Predictions of a model fitted to DFT for materials that may not exist (not simulated directly):

We ran ML-r2SCAN+rVV10 on CsPSeS2 in Immm (at 300 K) and found that its median phonon mean free path for heat conduction is 9 nm.

We ran ML-r2SCAN on NaLaOTe in P4/nmm, no. 129 and found that its bandgap pressure coefficient α_P is -6 meV/GPa.

When HfIrAg in Cmcm is calculated with ML-r2SCAN, the ε″ (interband, 1.5 eV) is 23.

We ran ML-r2SCAN on ordered Ca₀.₅Sr₀.₅Ge in Pmc2₁, no. 26 and found that its reflectance at 633 nm is 41 %.